Machine-learning estimates, not calculations

Compound & Space group & Case & Theory & Remark & Result \\
\hline
alpha-GaN & - & complex of substitutional Al on the Ga sublattice and Se replacing a N atom & estimated HSE06 & - & binding energy with pair and constituents neutral -0.09 eV \\
hexagonal La2O3 & - & Nb at a site normally held by La with one Hf atom in place of a host La atom as its nearest neighbour & ML-HSE06 & - & binding energy at E_F = mid-gap 0.25 eV \\
monoclinic ZrO2 & - & As_Zr-Sr_Zr pair & ML-estimated HSE06 & shallow levels aren't counted & location of ε(+2/+1) above the valence band edge 0.37 eV \\
Hf0.5Zr0.5O2 in hafnia's polar orthorhombic form, with Hf and Zr in alternate (001) planes & - & sulfur in place of one oxygen atom next to silicon at a hafnium site & estimated HSE06 & shallow levels aren't counted & ε(+2/0) measured down from the conduction band edge 3.31 eV \\
zinc-blende GaAs & - & nearest-neighbor pair of P on the Ga site and substitutional Cd on the Ga sublattice & surrogate HSE06 & - & complex binding energy, Cd_Ga(-1) + P_Ga(0) → Cd_Ga–P_Ga(-1) 0.19 eV \\
monoclinic HfO2 & - & Te at a site normally held by O immediately neighbouring a vacant Hf site & estimated HSE06 & shallow levels aren't counted & -2/-4 thermodynamic level (from VBM) 3.61 eV \\
3C-SiC & - & +2 state of Sr on the C site paired with a C vacancy & estimated r2SCAN & - & rate-limiting migration barrier 5.31 eV \\
bixbyite In2O3 & - & nearest-neighbour pair of the Fe_In substitutional defect and the Be-on-In substitution & ML-HSE06 & - & Fermi-level-dependent binding energy at mid-gap 0.15 eV \\
wurtzite AlN & P63mc & single H interstitial paired with the Li_i defect at nearest-neighbour distance & ML-HSE06 & shallow levels aren't counted & E_C − ε(+2/0) 3.01 eV \\
diamond cubic Si & - & Mn_i defect in the first coordination shell of interstitial Cu & ML-HSE06 & - & binding energy (Fermi level at mid-gap) 0.15 eV \\
θ-Al2O3 & - & C on Al's site next to interstitial Al & estimated HSE06 & - & binding energy with pair and constituents neutral 6.99 eV \\
beta-Si3N4 & P63/m & arsenic on the silicon site beside an aluminum atom occupying a silicon site & ML-predicted HSE06 & shallow levels aren't counted & position of the 0/-2 level above the VBM 4.05 eV \\
germanium & - & Li interstitial defect next to a substitutional vanadium dopant & estimated hybrid DFT (HSE06) & - & pair binding energy (Fermi level at the conduction band minimum, positive if bound) 0.59 eV \\
Ga2O3 & - & H atom at an interstitial site with charge -1, β-phase & ML-HSE06 & - & hopping barrier for long-range diffusion 1 eV \\
quartz-type GeO2 & - & nearest-neighbour pair of substitutional Si on the Ge site and Al on the Ge sublattice & surrogate HSE06 & - & defect-pair binding energy for Al_Ge(-1) + Si_Ge(0) → Al_Ge–Si_Ge(-1) -0.02 eV \\
zircon (ZrSiO4) & - & nearest-neighbor pair of Re substituting for Si and La in place of one Zr atom & ML-predicted HSE06 & shallow levels aren't counted & location of ε(0/-1) above the valence band edge 4.52 eV \\
α-quartz SiO2 & - & substitutional Li on the Si sublattice next to Re at a Si site & surrogate HSE06 & - & binding energy (positive if they attract) (between neutral defects) 5.44 eV \\
B1 MgO & - & nearest-neighbor pair of P at an O site and N in place of one O atom & surrogate HSE06 & shallow levels aren't counted & -1/-2 thermodynamic level (from VBM) 3.56 eV \\
wurtzite ZnO & - & nearest-neighbor pair of tin on the zinc site and a carbon atom occupying a zinc site & ML-estimated HSE06 & - & binding energy (positive if they attract) (between neutral defects) 1.25 eV \\
zircon-type HfSiO4 & - & Al_Hf substitution paired with a vacancy on the O site & estimated HSE06 & shallow levels aren't counted & -1/-3 thermodynamic level (from VBM) 6.77 eV \\
TiO2 & - & interstitially diffusing Ru, q = +3, anatase & estimated r2SCAN & - & activation energy for migration 1.39 eV \\
crystalline InGaZnO4, with Ga and Zn ordered in rows & - & 1NN complex of Sr on the Zn sublattice with substitutional La on the Ga site & estimated HSE06 & - & complex binding energy, La_Ga(+1) + Sr_Zn(+1) → La_Ga–Sr_Zn(+2) 0.07 eV \\